Surrogate-model predictions

θ-Al2O3, Mo interstitial migration, charge state +3; ML-HSE06; migration barrier 1.75 eV
diamond cubic Si [Fd-3m], S on Si's site next to interstitial Ni; ML-predicted HSE06; complex binding energy ((S_Si-Ni_i)[+] from S_Si[+] + Ni_i[0], > 0 is attractive) 0.2 eV
monoclinic HfO2, Ta–Fe defect pair (Ta_Hf–Fe_Hf); estimated HSE06 (remark: shallow levels aren't counted); charge-state transition level (+/2+) referenced to the VBM 0.51 eV
cubic In2O3, Zr–Ga defect pair (Zr_In–Ga_O); estimated HSE06 (remark: shallow levels aren't counted); charge-state transition level (0/+) referenced to the VBM 1.8 eV
4H-SiC [P63mc], P on Si's site next to a vacancy of Si; ML-HSE06; complex binding energy ((P_Si-V_Si)[0] from P_Si[+] + V_Si[-], > 0 is attractive) 0.66 eV
zincblende AlAs, Cd interstitial migration, charge state +2; ML-r2SCAN; migration barrier 0.63 eV
diamond-cubic Ge [Fd-3m], interstitial Li next to interstitial N; ML-estimated HSE06 (remark: shallow levels aren't counted); charge-state transition level (0/+) referenced to the VBM 0.08 eV
CaF2 [Fm-3m], Cr migration by the interstitial mechanism, fluorite-type, charge +1; ML-estimated r2SCAN; migration barrier 1.72 eV
diamond (C), H–In defect pair (H_i–In_C); estimated HSE06 (remark: shallow levels aren't counted); charge-state transition level (2-/-) referenced to the VBM 4.99 eV
zincblende ZnSe, Zr interstitial migration, charge state +1; ML-r2SCAN; migration barrier 1.46 eV
bulk 2H-WS2, In interstitial migration, charge state +1; ML-predicted r2SCAN; migration barrier 1.39 eV
zincblende SiGe, Zn–Al defect pair (Zn_Ge–Al_Ge), modeled as an ordered alloy; surrogate HSE06; complex binding energy (Fermi level at the conduction band minimum, > 0 is attractive) -0.63 eV
alpha-quartz SiO2, F–Lu defect pair (F_i–Lu_Si); ML-estimated HSE06 (remark: shallow levels aren't counted); charge-state transition level (0/+) referenced to the VBM 0.65 eV
zircon-type HfSiO4, Se interstitial migration, charge state 0; surrogate r2SCAN; migration barrier 0.41 eV
tetragonal ZrO2, Fe interstitial migration, charge state +2; estimated r2SCAN; migration barrier 2.14 eV
anatase TiO2, Mn interstitial migration, charge state +1; estimated r2SCAN; migration barrier 1.06 eV